Crystal & Space group & Case & Theory & Result \\
\hline
O3PdSe & P2_1/m, no. 11 & (100) surface & ML-r2SCAN & r2SCAN-calculated adsorption energy E_ads for H2O -0.64 eV \\
As2La3Nd3Se4 & P6mm, no. 183 & (10-13) surface & ML-RPBE & E_ads(N) from RPBE -0.71 eV \\
Ag15Cu5Pr4Si4 & Cm, no. 8 & (33-1) surface & ML-RPBE & OH adsorption energy using the revised PBE functional of Hammer, Hansen and Nørskov -1.17 eV \\
LaPdPt3B & P6/mmm & (0001) surface & ML-RPBE & E_ads(H) from RPBE -0.50 eV \\
copper tantalum sulfide (CuTaS2) & P6_3/mmc, no. 194 & (10-13) surface & ML-BEEF-vdW, on RPBE's structures & OOH adsorption energy (BEEF-vdW) 2.64 eV \\
copper germanide (CuGe) & P6_3/mmc, no. 194 & (10-10) surface & an ML model of the study of adsorption in HSE06 (starting from r2SCAN's structures) & O adsorption energy (HSE06) 0.88 eV \\
Bi2Ge2InPt7 & I4/mmm, no. 139 & (101) surface & ML-RPBE & OH adsorption energy using the revised PBE functional of Hammer, Hansen and Nørskov 0.32 eV \\
Fe2GaO4 & Fd-3m & (100) surface & an ML model of the study of adsorption in HSE06+D4 (starting from r2SCAN's structures) & energy of adsorption of NH3 from the D4-corrected HSE06 hybrid functional -1.31 eV \\
Ru10SiZr3 & Fm-3m, no. 225 & (111) surface & ML-RPBE & E_ads(H) from RPBE -0.76 eV \\
SrPd2Al3 intermetallic & P6/mmm, no. 191 & (21-32) surface & ML-RPBE & E_ads(H) from RPBE -0.34 eV \\
Ti6Zn5Al intermetallic & C2/m, no. 12 & (001) surface & ML-r2SCAN & r2SCAN-calculated adsorption energy E_ads for CO -2.50 eV \\
rhodium manganese germanide (Rh2MnGe) & Fm-3m, no. 225 & (110) surface & ML-RPBE & E_ads(O) from RPBE 0.44 eV \\
Mg2Pt5Sn intermetallic & Pbam, no. 55 & (010) surface & an ML model of the study of adsorption in HSE06+D4 (starting from r2SCAN's structures) & energy of adsorption of CO from the D4-corrected HSE06 hybrid functional -1.95 eV \\
HfTi3As2 & I4mm & (001) surface & an ML model of the study of adsorption in HSE06 (starting from r2SCAN's structures) & Cl adsorption energy (HSE06) -2.49 eV \\
P2SiSr & P2_12_12_1, no. 19 & (201) surface & an ML model of the study of adsorption in HSE06 (starting from r2SCAN's structures) & O adsorption energy (HSE06) -0.76 eV \\
Ca4Ga4Sn6Rh & R-3m & (0001) surface & ML-RPBE & CH3 adsorption energy using the revised PBE functional of Hammer, Hansen and Nørskov 0.74 eV \\